Estimates from a network trained on simulations for materials that may not exist (not calculations):

With ML-PBEsol+U, we obtain for Li3TiV2O6 (space group C2/m) a refractive index of 2.9.

Calculations on BaAl₇V₁₅O₄₉ (space group Pnc2) with ML-r2SCAN yield a refractive index of 1.9.

With ML-HSE06, we obtain for Cu₂ZnGeSe₂S₂ (space group Fmm2) a refractive index of 2.8.

With ML-HSE06, on the structure from r2SCAN+U, of the electrons alone, at long wavelengths, we obtain for CaSc₂O₄ (space group Pmmn) a refractive index of 2.0.

Calculations on La₅NbIr₂O₁₄ (space group C222) with ML-HSE06 yield a refractive index of 2.3.

Calculations on Mg₂CdGeSe₂S₂ (space group Fmm2) with ML-HSE06 yield a refractive index of 2.5.

With ML-HSE06, we obtain for ordered Hg₀.₅Zn₀.₅S (space group Cm) a refractive index of 2.5.

With ML-HSE06, we obtain for Tutton salt K₂Mg(SeO₄)₂·6H₂O a refractive index of 1.50.